Crystal; Symmetry; Case; Functional; Remark; Result
orthorhombic RbKTe; Pnma; -; ML-HSE06; -; high-frequency dielectric constant ε∞ 3.64
orthorhombic K2CdSn3(100) surface; Cmcm; -; ML-r²SCAN; -; vacuum work function 2.43 eV
orthorhombic Mg2Be3Zn5Se10; Pna21; -; ML-r²SCAN; without LO-TO splitting; top zone-centre optical mode 510 cm-1
monoclinic CuMg(SO4)2(011) surface; P21/c; from the bulk band edges; ML-HSE06; -; ionization potential (IP) 9.48 eV
a-HfYON (34.1 at.% Hf, 1.4 at.% Y, 52.9 at.% O and 11.6 at.% N); -; -; ML-r2SCAN+rVV10; a learned potential made the glass; formation energy per atom (E_form) -3.35 eV atom⁻¹
cubic Cd4Te3Se; P-43m; Cl_Se center, in the growth environment that most promotes this defect; ML-r2SCAN with HSE06 band edges; further charges may be stable; formation energy (EF = Eg/2) 0.22 eV
orthorhombic KNi2Ag3Te6; Ama2; -; ML-r2SCAN+rVV10; -; estimated band-gap energy 0.00 eV
NaMgZnAlS4; I-4; Na migration by the vacancy mechanism, charge: 1, path: the easiest; ML-HSE06 on a learned potential's paths; -; diffusion barrier 0.62 eV
monoclinic BiVO4(010)/cubic InP(100) interface; -; -; ML-r2SCAN+rVV10; this method failed a lab check; work of interfacial separation 0.91 J m⁻²
monoclinic InP(CN)4; P2/c; -; ML-r²SCAN; -; formation enthalpy 0.25 eV atom⁻¹
amorphous gallium bismuth tellurium oxide (Bi/(Ga+Bi+Te) = 0.29, Te/(Ga+Bi+Te) = 0.2); -; -; ML-r2SCAN+rVV10; a learned potential made the glass; formation energy per atom (E_form) -1.63 eV atom⁻¹
rhombohedral La2Co2Si(11-23) surface; R-3m; -; ML-r2SCAN+rVV10; -; specific surface energy 1.12 J m⁻²
triclinic Ca2AgWO6; P1; v_Ca migration, ion charge: 1, path: the easiest; ML-HSE06 on a learned potential's paths; -; diffusion barrier 1.11 eV
monoclinic HfSb2 (hafnium diantimonide); C2/m; -; ML-PBEsol; -; shear modulus G 46.5 GPa
CaGaAlSe4; I-4; (100) surface; ML-r²SCAN; -; specific surface energy 0.36 J m⁻²
Zr in Ag at 650 K; -; -; ML-r²SCAN; -; free energy of grain boundary segregation -0.14 eV